Estimated by a model fitted to DFT

We ran ML-r²SCAN+rVV10 on P63/mmc TaS2(0001) on I4/mcm Co2B(101) and found that its work of separation is 1.56 J/m².
When the Pm-3m LaCd (100)/R-3m RbHoS2 (11-20) interface is calculated with ML-r²SCAN+rVV10 (remark: this method failed a lab check: work of separation), the work of separation is 1.23 J/m².
We ran ML-r²SCAN+rVV10 on the Cmce BaB2Se6 (001)/F-43m ZnS (110) interface and found that its work of separation is 0.27 J/m².
When the P63/mmc Ta4AlC3 (0001)/Fm-3m ThN (100) interface is calculated with ML-r²SCAN+rVV10, the work of separation is 2.47 J/m².
We ran ML-r²SCAN+rVV10 on rock salt-type SrO (110) covered by Na (110) (remark: this method failed a lab check: a work of adhesion's change between two substrates) and found that its work of separation is 0.81 J/m².
When the I4/mcm CuAl2 (101)/P63/mmc PtSn (10-10) interface is calculated with ML-r²SCAN+rVV10, the work of separation is 1.99 J/m².
We ran ML-r²SCAN+rVV10 on the I41/amd ThCl4 (001)/Fm-3m NaBr (100) interface and found that its work of separation is 0.26 J/m².
When the R-3m PdCoO2 (0001)/Pm-3m SrZrO3 (100) interface is calculated with ML-r²SCAN+rVV10 (remark: this method failed a lab check: work of separation), the work of separation is 2.39 J/m².
When the R-3m Ti8C5 (01-12)/Im-3m Ta (100) interface is calculated with ML-r²SCAN+rVV10, the work of separation is 3.28 J/m².
We ran ML-r²SCAN+rVV10 on I4/mmm ZrAl3(001) on Fd-3m Ti2C(100) and found that its work of separation is 2.68 J/m².
We ran ML-r²SCAN+rVV10 on the Pnnm CrB4 (001)/R-3c Al2O3 (0001) interface (remark: this method failed a lab check: work of separation) and found that its work of separation is 1.51 J/m².
We ran ML-r²SCAN+rVV10 on the P6/mmm TiB2 (10-11)/I-42d CuGaSe2 (101) interface (remark: this method failed a lab check: work of separation) and found that its work of separation is 1.66 J/m².
When the Fd-3m SrPd2 (100)/Fm-3m HoTe (100) interface is calculated with ML-r²SCAN+rVV10, the work of separation is 1.77 J/m².
We ran ML-r²SCAN+rVV10 on CuAu(101) on Sr-ended SrHfO3(010) (orthorhombic perovskite structure) (remark: this method failed a lab check: a work of adhesion's change between two substrates) and found that its work of separation is 0.95 J/m².
We ran ML-r²SCAN+rVV10 on the P63/mmc Co (0001)/Pnnm Zr2Se (010) interface and found that its work of separation is 3.61 J/m².
When the Fd-3m NdPt2 (110)/P4/mbm Ta3B2 (110) interface is calculated with ML-r²SCAN+rVV10, the work of separation is 4.2 J/m².
We ran ML-r²SCAN+rVV10 on rock salt-type TaC (001) covered by Pd (001) (remark: this method has passed no lab check, and failed one on pairs that react) and found that its work of separation is 3.32 J/m².
We ran ML-r²SCAN+rVV10 on the P63/mmc RhTe (10-10)/F-43m GaP (100) interface (remark: this method failed a lab check: work of separation) and found that its work of separation is 1.72 J/m².
We ran ML-r²SCAN+rVV10 on I-4 Cu2ZnGeTe4(100) on Fm-3m NaBr(100) and found that its work of separation is 0.17 J/m².
We ran ML-r²SCAN+rVV10 on Sr-terminated cubic perovskite-type SrMoO3 (001) covered by Mg (0001) (remark: this method has passed no lab check, and failed one on pairs that react) and found that its work of separation is 0.87 J/m².
When B-terminated aluminium diboride-type NbB2 (0001) covered by Ba (110) is calculated with ML-r²SCAN+rVV10 (remark: this method has passed no lab check, and failed one on pairs that react), the work of separation is 2.76 J/m².
When the Pnma TiSi (210)/R-3c Fe2O3 (10-11) interface is calculated with ML-r²SCAN+rVV10 (remark: this method failed a lab check: work of separation), the work of separation is 2.28 J/m².
When the Fddd TiSi2 (111)/P6/mmm AlB2 (0001) interface is calculated with ML-r²SCAN+rVV10, the work of separation is 2.09 J/m².
When the R-3m Ba3V2O8 (0001)/P3121 GeO2 (10-10) interface is calculated with ML-r²SCAN+rVV10, the work of separation is 0.61 J/m².
When Si-terminated A15-type Mo3Si (110) covered by Cd (0001) is calculated with ML-r²SCAN+rVV10 (remark: this method has passed no lab check, and failed one on pairs that react), the work of separation is 1.44 J/m².
When the Fm-3m Pt (100)/Pnnm InS (100) interface is calculated with ML-r²SCAN+rVV10 (remark: this method failed a lab check: work of separation), the work of separation is 1.82 J/m².
We ran ML-r²SCAN+rVV10 on Pnma ZrPtGe(001) on C2/m As2Te3(100) (remark: this method failed a lab check: work of separation) and found that its work of separation is 1.08 J/m².
When I4/mcm W5Si3(101) on Fm-3m Rb2S(111) is calculated with ML-r²SCAN+rVV10 (remark: this method failed a lab check: work of separation), the work of separation is 0.74 J/m².
When the P-3m1 PtTe2 (0001)/Cccm SrGa2Te4 (110) interface is calculated with ML-r²SCAN+rVV10 (remark: this method failed a lab check: work of separation), the work of separation is 0.31 J/m².
When the P4/mbm Mo3B2 (110)/P-3m1 SrMg2Bi2 (0001) interface is calculated with ML-r²SCAN+rVV10 (remark: this method failed a lab check: work of separation), the work of separation is 1.93 J/m².
We ran ML-r²SCAN+rVV10 on the I41/amd BaCu2O2 (001)/Fm-3m CrN (100) interface and found that its work of separation is 1.44 J/m².
We ran ML-r²SCAN+rVV10 on Cmcm YSi(111) on Fm-3m K2Te(110) (remark: this method failed a lab check: work of separation) and found that its work of separation is 0.58 J/m².